Estimates, from a fitted model

Columns: ML-estimated volume per atom [Å³ per atom]; ML-estimated highest Raman-active frequency [cm⁻¹]; ML-estimated elastic modulus E [gigapascals]
terbium nitride (Tb₂N) = 20.6, 346, 120
Rb₂LiNdB₂S₆ = 24.1, 917, 34
CsFeCuP2O8 = 13.68, 1186, 90
Ba₆Na₂Cr₂N₈O = 18.79, 941, 70
K₂SbCl₄ = 31.1, 282, 17
cesium platinum selenide (CsPt₂Se₃) = 27.9, 238, 27
CsSrCO₃F = 17.65, 1468, 55
neodymium niobium sulfide (NdNb₄S₈) = 19.45, 422, 130
HfAg2Te3 = 27.1, 179, 43
GdAl2.8Ge0.2 [P63/mmc] = 19.65, 337, 130
KH₂MoNO₃ = 14.22, 2242, 30
Sr2Ba2O2SeS = 25.4, 426, 71
cesium rubidium aluminum antimonide (Cs₅.₉₅Rb₀.₀₅AlSb₃) = 43.9, 266, 16
Sn₂H₂SO₅Cl₂ [P2₁/c] = 16.52, 2384, 31
MnV₂CO₇ = 12.14, 1455, 78
zinc cobalt arsenide (Zn₂Co₃As) = 12.54, 301, 180
SrScCuSe3 = 22.6, 239, 76
AsFe11Nb = 12.54, 358, 200
Te₃Ru₂S₃F₁₂ = 17.44, 688, 28
strontium cesium gold oxide (Sr₄CsAuO₆) = 17.17, 573, 110
CsSc2CuSe4 [Cmcm] = 24.6, 268, 71
PrVCrWO10 = 14.64, 1055, 73
lithium chromium nitride (Li₇CrN₄) = 9.27, 799, 140
RhEuPO₄ = 13.43, 961, 100